Neutral V_Te in BaAcAl3Te7 in Cmm2, #35 (Te-rich) was studied in ML-r²SCAN, where its formation energy equals 2.40 eV.